Output of a DFT surrogate for known or invented materials:

Li3VS4 (P-43m) / ML-r2SCAN+rVV10 / isotropic average of the lattice thermal conductivity tensor at room temperature without isotopic disorder (phonon Boltzmann equation, r2SCAN meta-GGA): 2.46 W/m·K